# Learned estimates of DFT results (not calculations)

Q: What does ML-RPBE give for a (103)-oriented surface of CuPd₂ [I4/mmm, #139]?
A: The OH adsorption energy (RPBE) is 0.57 eV.

Task: estimate the ML-r²SCAN+rVV10 result for amorphous Fe60Ta20Y20 oxide (remark: a learned potential made the glass).
Answer: Young's modulus 101 GPa